ML estimates for real and hypothetical materials (not first-principles results):

ML-r²SCAN with HSE06 band edges run on BaNbSbO6 (P-31c), K on Ba's site (remark: further charges may be stable) finished: charge-state transition level (+1/0) referenced to the VBM = 0.7 eV
ML-DFT-HSE06 run on SiC (F-43m), Ti substituting for C (Ti_{C}) (remark: further charges may be stable) finished: charge-state transition level (+1/0) referenced to the VBM = 1.3 eV
ML-r²SCAN+rVV10 with HSE06 band edges run on C15H13F (Cc), S substituting for F (S_{F}) (remark: further charges may be stable) finished: charge-state transition level (+1/0) referenced to the VBM = 0.2 eV
ML-DFT-HSE06 run on BaLa2Se6 (P-1), vacancy on the Se sublattice (V_{Se}) (remark: further charges may be stable) finished: charge-state transition level (+1/0) referenced to the VBM = 0.2 eV
ML-DFT-HSE06 run on C9H5N3 (P21/c), O substituting for N (O_{N}) (remark: further charges may be stable) finished: charge-state transition level (+1/0) referenced to the VBM = 1.2 eV
ML-r²SCAN+rVV10 with HSE06 band edges run on Y2MnS4 (Cmc21), vacancy on the Y sublattice (V_{Y}) (remark: further charges may be stable) finished: charge-state transition level (+1/0) referenced to the VBM = 0.5 eV
ML-r²SCAN with HSE06 band edges run on Ga3O3(PO4) (R3m), S substituting for O (S_{O}) (remark: further charges may be stable) finished: charge-state transition level (+1/0) referenced to the VBM = 1.7 eV
ML-DFT-HSE06 run on Mg5ZnO6 (C2/m), S substituting for O (S_{O}) (remark: further charges may be stable) finished: charge-state transition level (+1/0) referenced to the VBM = 0.8 eV
ML-DFT-HSE06 run on BaGa2O4 (Pnma), interstitial Ga (remark: further charges may be stable) finished: charge-state transition level (+1/0) referenced to the VBM = 4.3 eV
ML-r²SCAN with HSE06 band edges run on HfZrO4 (Cmmm), vacancy on the Zr sublattice (V_{Zr}) (remark: further charges may be stable) finished: charge-state transition level (+1/0) referenced to the VBM = 0.9 eV
ML-r²SCAN with HSE06 band edges run on Sr2CoTaO6 (Fm-3m), Ru substituting for O (Ru_{O}) (remark: further charges may be stable) finished: charge-state transition level (+1/0) referenced to the VBM = 2.4 eV
ML-r²SCAN+rVV10 with HSE06 band edges run on SrIn2S4 (Fddd), Ni on In's site (remark: further charges may be stable) finished: charge-state transition level (+1/0) referenced to the VBM = 0.4 eV
ML-DD-RSH-CAM run on CaHf8Sn7S24 (Pm), I substituting for S (I_{S}) (remark: further charges may be stable) finished: charge-state transition level (+1/0) referenced to the VBM = 1.6 eV
ML-DFT-HSE06 run on β-BeO, H at an interstitial site (H_{i}) (remark: further charges may be stable) finished: charge-state transition level (+1/0) referenced to the VBM = 5.3 eV
ML-DD-RSH-CAM run on Ca2MgSi2O7 (C2/c), Ca on Mg's site (remark: further charges may be stable) finished: charge-state transition level (+1/0) referenced to the VBM = 2.1 eV
ML-r²SCAN+rVV10 with HSE06 band edges run on Ba2CaTe3 (P-3m1), Eu substituting for Ca (Eu_{Ca}) (remark: further charges may be stable) finished: charge-state transition level (+1/0) referenced to the VBM = 0.5 eV